Estimates, from a fitted model

# ML-estimated volume per atom [Å^3]; ML-estimated Debye temperature θ_D [K]; ML-estimated Youngs modulus [GPa]; ML-estimated thermal conductivity [W/(cm K)]
Li2SiH6O6: 8.77 500 52 0.017
Li5Se5Cl: 20.8 240 31 0.010
Mo0.04W0.96Se6SnCl6: 27.8 150 21 0.0073
Gd3Nb0.99Re0.01O7: 13.64 420 180 0.010
TlLaTe2: 36.6 150 43 0.009
Mn4Hf3Si6: 14.01 460 270 0.049
Mg0.91Zn0.09Fe2O4: 10.56 600 180 0.08
Ta3Ni5: 13.42 350 230 0.27
Ga4Ce: 20.3 280 100 0.17
Fe3C10SO10: 16.04 320 34 0.049
RuRb2F6: 16.58 220 32 0.013
P21/c Mo2Pr2N3: 14.99 380 190 0.063
Au2Pt2La: 19.52 190 110 0.27
V2H4O2F5: 10.42 420 64 0.029
Sr2Ba24OF20: 30.2 170 30 0.016
Sn3Al2La: 25.4 250 79 0.18
C9H7Cr0.4V0.6Se3: 13.33 220 16 0.029
YGe2Au2: 19.20 210 80 0.20
K2CdV2O6Cl2: 18.33 270 41 0.013
La6Sr3H2O13: 15.29 350 120 0.016
C2/m Ag2Cu3V4O12: 10.98 400 110 0.015
SmSiAu: 20.7 280 130 0.10
Ti6HoCa9LiO23: 12.22 560 170 0.019
Hg0.95Cd0.05S: 24.5 150 38 0.0076
Ca5Si2WO12: 13.07 470 110 0.017
DyGePd: 19.06 280 140 0.12
I4/mmm ErSiSm: 25.4 270 110 0.050
MnH4Zn2Cl2O4: 12.96 310 43 0.014
Pt7AlCa12: 25.4 220 61 0.14
PbZr0.75Ti0.25O3: 14.01 330 120 0.013
Si2H6O3Cl4: 16.56 210 13 0.017
MnCs2H9: 16.10 190 19 0.015